{"compound": "Mn2TiO5", "space_group": "Cmcm", "method": "ML-r2SCAN+U", "density [g/cm³]": 4.29}
{"compound": "Sr3Zr2MoO9", "space_group": "C2/m", "method": "ML-r2SCAN+U and HSE06", "refractive index": 2.11}
{"compound": "RhSn3F3", "space_group": "Pbcn", "method": "ML-r2SCAN+rVV10 shifted to the HSE06 gap", "birefringence at 589 nm": 0.57}
{"compound": "film of V2AlC(0001) on ZrMo2O8(001)", "method": "ML-r2SCAN+rVV10", "interface dipole [eV]": -0.26}
{"compound": "Ca6Mg23Bi", "space_group": "Fm-3m", "method": "ML-r²SCAN", "cohesive energy [eV/atom]": 1.90}
{"compound": "CrTeS", "space_group": "P3m1", "method": "ML-r2SCAN+rVV10", "elastic constant (C13) [GPa]": 22}
{"compound": "RbLa(TeO4)2", "space_group": "P-3", "method": "ML-r2SCAN shifted to the HSE06 gap", "refractive index at 589 nm (along c)": 1.75}
{"compound": "BaMg2Co2", "space_group": "C2/m", "method": "ML-r²SCAN", "elastic constant (C44) [GPa]": 24.3}
{"compound": "N16H10", "space_group": "P2_1/c", "method": "ML-r2SCAN+rVV10", "electron density of states mass [m_e]": 5.8}
{"compound": "K2LiVO4", "space_group": "Cmc2_1", "method": "ML-r2SCAN shifted to the HSE06 gap", "refractive index at long wavelengths": 1.73}
{"compound": "PdAg6Au", "space_group": "R32", "method": "ML-r²SCAN", "Poisson ratio": 0.370}
{"compound": "Li2Cu3InF12", "space_group": "C2/m", "method": "ML-r²SCAN", "states at Fermi level [per eV per atom]": 0.146}
{"compound": "HgBiCl", "space_group": "P3m1", "method": "ML-r2SCAN+rVV10", "states at Fermi level with spin-orbit coupling [per eV per atom]": 0.093}
{"compound": "Zr2Nb4TeAs2S2", "space_group": "Pm", "method": "ML-r²SCAN", "remark": "probably metallic, and in good metals electrons carry most of the heat", "minimum lattice thermal conductivity [W/(m K)]": 0.88}
{"compound": "Fr2TeF6", "space_group": "P-3m1", "method": "ML-r2SCAN shifted to the HSE06 gap", "refractive index at 589 nm (along c)": 1.67}
{"compound": "LiFeRh4Al6", "space_group": "P4/mmm", "method": "ML-GGA-PBEsol", "Young's modulus [GPa]": 265}
{"compound": "MgCdOS", "space_group": "R3m", "method": "ML-r2SCAN+rVV10", "distance to the next conduction band [eV]": 3.04}
{"compound": "Y2Bi12HfRuO24", "space_group": "R-3", "method": "ML-r²SCAN", "density [g/cm³]": 8.55}
{"compound": "Sn2Pt3CuGa4", "space_group": "P-4m2", "method": "ML-r²SCAN", "highest plasma frequency [eV]": 6.51}
{"compound": "LiCeB12", "space_group": "R3", "method": "ML-r²SCAN", "permittivity at 633 nm (ε2)": 3.8}
{"compound": "Sc3GaO6", "space_group": "R-3", "system": "at T = 300 K", "method": "ML-r²SCAN", "frequency below which heat is carried (50%) [cm-1]": 84.2}
{"compound": "CuTi3Ir2(PO4)6", "space_group": "P1", "method": "ML-r2SCAN+U", "longitudinal sound speed [km/s]": 6.29}
{"compound": "Ca3Cd2Fe10O20", "space_group": "Pbam", "method": "ML-r2SCAN+U", "distance to the next valence band of its spin [eV]": 0.012}
{"compound": "film of Ti3O(0001) on AgBr(111)", "method": "ML-r2SCAN+rVV10", "shortest distance across [Å]": 2.58}